Estimated by a model fitted to DFT

With ML-estimated DFT-HSE06, we obtain for Zn on Al's site next to interstitial Fe in alpha-Al2O3 in R-3c a binding energy (positive if they attract) (Zn_Al(-1) + Fe_i(+3) → Zn_Al–Fe_i(+2)) of 1.82 eV.
With estimated DFT-HSE06, we obtain for Sc incorporated on the Al sublattice adjacent to Be incorporated on the Al sublattice in wurtzite aluminum nitride a binding energy (positive if they attract) (Be_Al(0) + Sc_Al(0) → Be_Al–Sc_Al(0)) of 0.12 eV.
Calculations on P incorporated on the B sublattice adjacent to Mg incorporated on the B sublattice in cubic boron nitride with surrogate DFT-HSE06 yield a binding energy (positive if they attract) (Fermi level at the conduction band's bottom) of 0.64 eV.
Calculations on O incorporated on the N sublattice adjacent to La incorporated on the Ga sublattice in wurtzite gallium nitride with ML-DFT-HSE06 yield a binding energy (positive if they attract) (between neutral defects) of 0.56 eV.
Calculations on C incorporated on the Hf sublattice adjacent to B incorporated on the Hf sublattice in monoclinic hafnium oxide in P2_1/c with ML-predicted DFT-HSE06 yield a binding energy (positive if they attract) (B_Hf(0) + C_Hf(+1) → B_Hf–C_Hf(+1)) of 1.53 eV.
Calculations on Ti on Si's site next to interstitial C in 4H-SiC in P63mc with ML-DFT-HSE06 yield a binding energy (positive if they attract) (Fermi level at the valence band's top) of 0.91 eV.
With ML-predicted DFT-HSE06, we obtain for interstitial Ni adjacent to Be at a substitutional site in carbon in Fd-3m a binding energy (positive if they attract) (between neutral defects) of 4.96 eV.
With ML-predicted DFT-HSE06, we obtain for Ga on Sn's site next to La on Sn's site in alpha-SnO in P4/nmm a binding energy (positive if they attract) (between neutral defects) of 0.82 eV.
With ML-predicted DFT-HSE06, we obtain for interstitial vanadium adjacent to interstitial C in cubic gallium arsenide a binding energy (positive if they attract) (Fermi level at the conduction band's bottom) of 1.5 eV.
With surrogate DFT-HSE06, we obtain for interstitial Li adjacent to Al incorporated on the Hf sublattice in HZO in Pc (atomically ordered alloy) a binding energy (positive if they attract) (Al_Hf(-1) + Li_i(+1) → Al_Hf–Li_i(0)) of 0.9 eV.
Calculations on Sb on Si's site next to Se on Si's site in diamond cubic Si in Fd-3m with ML-DFT-HSE06 yield a binding energy (positive if they attract) (Fermi level at mid-gap) of 0.32 eV.
With estimated DFT-HSE06, we obtain for Re incorporated on the Si sublattice adjacent to Ge incorporated on the Si sublattice in alpha-quartz silica in P3_221 a binding energy (positive if they attract) (Ge_Si(0) + Re_Si(+2) → Ge_Si–Re_Si(+2)) of -0.01 eV.
With ML-DFT-HSE06, we obtain for Y incorporated on the Sn sublattice adjacent to W incorporated on the Sn sublattice in tetragonal rutile tin dioxide a binding energy (positive if they attract) (between neutral defects) of 2.8 eV.
Calculations on N incorporated on the O sublattice adjacent to Ca incorporated on the In sublattice in IGZO in P2/m (atomically ordered alloy) with ML-predicted DFT-HSE06 yield a binding energy (positive if they attract) (Ca_In(-1) + N_O(0) → Ca_In–N_O(-1)) of -0.18 eV.
With estimated DFT-HSE06, we obtain for a vacant O site adjacent to C incorporated on the La sublattice in hexagonal lanthanum oxide in P-3m1 a binding energy (positive if they attract) (C_La(-4) + v_O(0) → C_La–v_O(-4)) of 1.54 eV.
Calculations on interstitial O adjacent to interstitial Li in beta-silicon nitride with estimated DFT-HSE06 yield a binding energy (positive if they attract) (Li_i(+1) + O_i(-2) → Li_i–O_i(-1)) of 2.19 eV.